At the ML-r2SCAN+rVV10 level, Na₃CuTe₂ [No. 72] shows a vibrational Helmholtz free energy at 100 K of 14.4 meV per atom.